Output of a DFT surrogate for possibly hypothetical materials (not first-principles results).

crystal	functional	remark	E_c − E_F at the interface [eV]
CaAg(001) deposited on BaTe(100), fit 2	ML-r²SCAN+rVV10 with HSE06 band edges	this method failed a lab check	0.1